Surrogate-model predictions

Pd₃Sn(111) grown on Re(0001) by ML-r2SCAN+rVV10 -> work of separation per unit area 4.3 J m⁻²
NbAs(103) grown on Co₂FeSi(110) by ML-r2SCAN+rVV10 -> work of separation per unit area 2.8 J m⁻²